Surrogate-model predictions

compound; case; method; energy barrier for diffusion (excluding formation) [eV]
4H-SiC; Cr in interstitial configuration carrying total charge +3; surrogate r2SCAN; 2.84